{"formula": "CaCd7Pt4S12", "sg": "No. 15", "xc": "ML-r2SCAN meta-GGA", "electron density of states mass [m_e]": 0.58}
{"formula": "NiTiBr6", "sg": "P-1", "xc": "ML-r2SCAN+U", "electron density of states mass [m_e]": 7.8}